Q: What does ML-DFT (r2SCAN) give for TmPt2 (Fd-3m)?
A: The DOS at the Fermi level is 0.50 per eV per atom.

Task: estimate the ML-DFT (r2SCAN) result for Ca2ScTe2O8(AsO4) (I41/a) (at 300 K).
Answer: frequency at 90% cumulative lattice thermal conductivity 216 cm-1

Q: What does ML-r²SCAN+rVV10 with HSE06 band edges give for I41/amd YSi2(101) on P-3m1 Ge2As2Te5(0001) (remark: this method failed a lab check)?
A: The hole Schottky barrier is 0.4 eV.

Task: estimate the ML-DFT (r2SCAN) result for Sn₂Co₂Ti (C222₁).
Answer: ε_2^inter(3 eV) 22

Task: estimate the ML-r²SCAN shifted to the HSE06 gap result for Tb4Hf3O12 (P-1).
Answer: direct absorption edge (α = 10 μm⁻¹) 6.7 eV

Task: estimate the ML-DFT (r2SCAN) result for PdMo₂Hf₃ (Cmmm).
Answer: smallest intraband plasma frequency 4.2 eV

Q: What does ML-hybrid DFT (HSE06) give for Y6C3SeS2 (Fdd2)?
A: The density is 5.0 g cm⁻³.

Task: estimate the ML-r²SCAN and r²SCAN+rVV10 result for TlSbTe₃ (R3̄).
Answer: index of refraction 4.7

Task: estimate the ML-r²SCAN+U result for NbTiCu₂O₈ (Cmmm) (remark: probably metallic, and in good metals electrons carry most of the heat).
Answer: minimum lattice contribution to the thermal conductivity 1.8 W m-1 K-1

Q: What does ML-hybrid DFT (HSE06) give for Al₂VO₇H₃ (P2₁/m)?
A: The volume is 9.6 Å^3/atom.

Task: estimate the ML-DFT (r2SCAN) result for W₃Pt₄TiPaC (F4̄3m).
Answer: rms Fermi velocity ⟨v_F²⟩^(1/2) 2.3 ×10⁵ m/s

Task: estimate the ML-DFT (r2SCAN) result for In₂ZrLa (P4/mmm).
Answer: ε_2^inter(1.25 eV) 25

Q: What does ML-DFT (r2SCAN) give for FeMn₂Mo (F4̄3m)?
A: The transport spin polarization P_t is 2 %.

Task: estimate the ML-DFT (r2SCAN) result for Zr₂FeN₂ (I4/mmm).
Answer: absorptance averaged over the solar spectrum in the opaque limit 52 %

Q: What does ML-DD-r²SCANH with spin-orbit coupling give for SnBa₆C₂O₉ (R3̄)?
A: The DD-r²SCANH E_g(min. direct) − E_g(fundamental) is 0.06 eV.

Task: estimate the ML-DFT (r2SCAN) result for ordered Al₁.₅Ga₁.₅Ir (P6̄2m).
Answer: hyperbolic window width 0.00 eV